Calculated results with some random noise added

approximate HSE06 gives Sn on Ga's site next to Te on As's site in zinc-blende GaAs (space group F-43m) a binding energy Eb for Sn_Ga[+] + Te_As[+] + 2 e⁻ → (Sn_Ga-Te_As)[0] (energy released on pairing) of -0.21 eV.
approximate HSE06 predicts that migration of the Na interstitial in cadmium telluride (1+ charge state) has a 3D migration barrier of 0.51 eV.
approximate HSE06 predicts that a B_Si-Cl_C pair in 4H-silicon carbide has a binding energy Eb for neutral defects (energy released on pairing) of 4.64 eV.
approximate HSE06 predicts that Ga on Hf's site next to a vacancy of O in HfZrO4 (space group Pc) (an ordered alloy) has a binding energy Eb for Ga_Hf[-] + V_O[2-] → (Ga_Hf-V_O)[3-] (energy released on pairing) of 1.18 eV.
approximate HSE06 predicts that Ge on Al's site next to interstitial H in alpha-Al2O3 (space group R-3c) has a (2-/-) thermodynamic transition level above the valence band edge of 6.32 eV.
approximate HSE06 predicts that a La_Hf-Sc_Hf pair in polar orthorhombic hafnium oxide (space group #29) (remark: the host may rearrange around La_Hf–Sc_Hf(0)) has a binding energy Eb for La_Hf[0] + Sc_Hf[0] → (La_Hf-Sc_Hf)[0] (energy released on pairing) of 0.85 eV.
approximate HSE06 gives a Fe_Ga-In_Ga pair in monoclinic gallium oxide a (0/+) thermodynamic transition level above the valence band edge of 0.39 eV.
approximate HSE06 gives a Ge_Al-Zr_Al pair in aluminum nitride a (0/2+) thermodynamic transition level below the conduction band edge of 1.66 eV.
approximate HSE06 predicts that N on O's site next to a vacancy of In in InGaZnO4 (space group P2/m) (an ordered alloy) has a (0/+) thermodynamic transition level above the valence band edge of 2.16 eV.
approximate r2SCAN predicts that migration of the Ca interstitial in beryllium oxide (space group #186) (wurtzite, 2+ charge state) (remark: r2SCAN's barrier changed by +0.30 eV from the smaller supercell to the larger, so it may not be converged in the cell's size) has a migration energy for two-dimensional diffusion in the (0 0 1) plane of 1.24 eV.
approximate r2SCAN gives migration of the B interstitial in silicon nitride (space group #176) (β-phase, 1+ charge state) a migration barrier along [0 0 1] of 0.63 eV.
approximate HSE06 gives a Be_C-V_C pair in diamond (carbon) a binding energy Eb for Be_C[-] + V_C[0] → (Be_C-V_C)[-] (energy released on pairing) of 4.41 eV.
approximate r2SCAN predicts that migration of the S interstitial in calcium fluoride (space group #225) (fluorite-type, 2+ charge state) has a 3D migration barrier of 1.7 eV.
approximate HSE06 predicts that N on O's site next to Y on Ge's site in α-quartz GeO2 (space group P3121) (remark: N_O–Y_Ge can rearrange into a lower defect; the host may rearrange around N_O–Y_Ge(+1)) has a (0/+) thermodynamic transition level above the valence band edge of 2.85 eV.
approximate HSE06 predicts that a Li_Zn-V_Zn pair in zinc selenide (remark: Li_Zn–v_Zn can rearrange into a lower defect) has a binding energy Eb for Li_Zn[-] + V_Zn[-] → (Li_Zn-V_Zn)[2-] (energy released on pairing) of 0.18 eV.
approximate HSE06 predicts that a B_N-Be_B pair in h-boron nitride (space group #194) has a binding energy Eb for B_N[0] + Be_B[-] → (B_N-Be_B)[-] (energy released on pairing) of 0 eV.
approximate HSE06 gives a Li_Ga-S_N pair in gallium nitride a (0/+) thermodynamic transition level above the valence band edge of 0.92 eV.
approximate HSE06 gives Zn on In's site next to Zr on In's site in bixbyite In2O3 (space group Ia-3) a (+/2+) thermodynamic transition level above the valence band edge of 0.18 eV.
approximate HSE06 predicts that a Si_Zr-V_Zr pair in monoclinic zirconia (space group #14) (remark: Si_Zr–v_Zr(-4) may not be converged; v_Zr can rearrange into a lower defect) has a binding energy Eb for Si_Zr[0] + V_Zr[4-] → (Si_Zr-V_Zr)[4-] (energy released on pairing) of 1.82 eV.
approximate r2SCAN gives migration of the Sn_Ti–V_Ti pair in titanium nitride a 3D migration barrier of 4.11 eV.
approximate HSE06 gives Zr on Sc's site next to a vacancy of O in cubic Sc2O3 (space group Ia-3) a (2+/3+) thermodynamic transition level above the valence band edge of 2.95 eV.
approximate HSE06 predicts that a F_O-F_O pair in magnesium oxide has a (0/2+) thermodynamic transition level above the valence band edge of 6.18 eV.
approximate HSE06 predicts that As on Si's site next to Ge on Si's site in α-quartz SiO2 (space group P3221) has a binding energy Eb for neutral defects (energy released on pairing) of 0.14 eV.
approximate HSE06 predicts that a Ge_Si-C_i pair in silicon has a binding energy Eb for neutral defects (energy released on pairing) of 0.19 eV.
approximate r2SCAN predicts that K migration by the interstitial mechanism in WSe2 (space group P63/mmc) (bulk 2H, charge +1) (remark: r2SCAN's barrier changed by -0.31 eV from the smaller supercell to the larger, so it may not be converged in the cell's size) has a migration energy for two-dimensional diffusion in the (0 0 1) plane of 1.26 eV.
approximate HSE06 predicts that Si on Ge's site next to a vacancy of Ge in diamond-cubic Ge (space group Fd-3m) has a (-/0) thermodynamic transition level above the valence band edge of -0.15 eV.
approximate HSE06 predicts that a F_O-Ge_La pair in A-type lanthanum oxide has a (0/2+) thermodynamic transition level above the valence band edge of 3.31 eV.
approximate r2SCAN gives C migration by the interstitial mechanism in Ir (space group Fm-3m) (fcc) a 3D migration barrier of 1.95 eV.